Output of a DFT surrogate for materials that may not exist (not simulated directly)

Compound	Symmetry	System	Theory	Remark	Result
film of Pb (001) on M′-fergusonite-type YTaO4 (−111)	-	-	ML-r2SCAN+rVV10	this method failed a lab check	interfacial work of separation 0.36 J/m^2
Ga7AlP8	F-43m	Sb on Ga's site, in the growth that favours it most	ML-r2SCAN with HSE06 band edges	further charges may be stable	defect formation energy E^f for a mid-gap Fermi level 1.80 eV
tetragonal Li3La2PrSn2Ge(101) surface	P4/nmm	-	ML-r2SCAN meta-GGA	-	specific surface energy 0.96 J/m^2
Zn3Sn on amorphous ZrO2	-	-	ML-r2SCAN meta-GGA	a learned potential made the glass	work of separation W_sep without relaxation 0.64 J/m^2
Li2CN2	I4/mmm	S on N's site	ML-HSE06 hybrid DFT	further charges may be stable	(0/+1) level relative to the valence band maximum 2.81 eV
cubic ordered Ga0.25Al0.75N	P-43m	Mg_Ga defect	ML-r2SCAN with HSE06 band edges	further charges may be stable	(-1/0) level relative to the valence band maximum 1.07 eV
Ba2Zr2WSe2N6	P-1	-	ML-r2SCAN meta-GGA	without LO-TO splitting	highest phonon wavenumber at q = 0 (without LO–TO splitting) 1138 cm^-1
rhombohedral RbErS2	R-3m	-	ML-HSE06 hybrid DFT	4f levels left out	predicted bandgap 3.25 eV
Ba3MgPb2O8	P-1	-	ML-r2SCAN meta-GGA	-	enthalpy of formation -2.15 eV per atom
orthorhombic Zr12Sc6Ga2N13	Imma	-	ML-r2SCAN meta-GGA	-	enthalpy of formation -1.74 eV per atom
Ba6SnNb4O18	R-3m	at 300 K	ML-r2SCAN meta-GGA	-	monoisotopic lattice thermal conductivity 3.10 W m-1 K-1
RhSi in contact with Ge (100)	-	-	ML-r2SCAN with HSE06 band edges	this method failed a lab check	n-type SBH 0.64 eV
tetragonal HgBaSe2	I-42d	neutral V_Ba defect, Ba-rich	ML-r2SCAN+rVV10	-	formation energy 6.30 eV
tetragonal Pd2Pb3	P4/mbm	-	ML-r2SCAN meta-GGA	-	G-modulus 20.1 GPa
melt-quenched amorphous Si-Te-B-O (cation ratio Si:Te:B = 75:16:9)	-	-	ML-r2SCAN meta-GGA	a learned potential made the glass	static dielectric constant 5.05
trigonal Ca2H3I	P-3m1	-	ML-r2SCAN meta-GGA	-	mh* 0.297 m_0